Estimated by a model fitted to DFT

Q: What does ML-predicted r2SCAN+rVV10 give for tetragonal Nb₂₁S₈(100) grown on tetragonal Nb₃B₂(110)?
A: The work of separation is 4.2 J/m².

Task: estimate the ML-predicted r2SCAN+rVV10 result for tetragonal In(001) grown on cubic Rb₂O(110) (remark: this method failed a lab check: work of separation).
Answer: work of separation 1.1 J/m²